# Output of a DFT surrogate

compound & space group & functional & remark & result \\
\hline
AsCuRuSi & Pmmm & ML-DFT-r2SCAN & - & cohesive energy 4.61 eV/atom \\
La4In3Ir & Pmm2 & ML-DFT-r2SCAN & - & formation energy with spin-orbit coupling -0.65 eV/atom \\
a-Ge–Sb–Te (18 at.% Ge, 50 at.% Sb and 32 at.% Te) & - & ML-r²SCAN+rVV10 & a learned potential made the glass & mean bond length 2.815 Å \\
Fd-3m Ge(110) on P42/mnm SnO2(110), fit 2 & - & ML-r²SCAN+rVV10 with HSE06 band edges & - & conduction offset (film less substrate) 1.00 eV \\
Ru4GeC4 & P21/m & ML-DFT-PBEsol & - & volume 10.9 Å³/atom \\
Ag$_{2}$Cr$_{2}$O$_{7}$ (silver chromium oxide) & P$\bar{1}$ & ML-DFT-r2SCAN & - & hole polaron binding 102 meV \\
O$_{3}$RbSeTl & P$\bar{3}$m1 & ML-r²SCAN + SOC & - & r2SCAN gap with the coupling 3.04 eV \\
SrGaAlO$_{4}$ (strontium gallium aluminum oxide) & C2 & ML-DFT-r2SCAN & - & largest shear thickness coupling k2 7.3 % \\